A fitted model's guesses for possibly hypothetical materials:

Crystal & Functional & Interface energy [J/m2] \\
\hline
Pd on GaN(0001) & ML-r²SCAN & 0.2 \\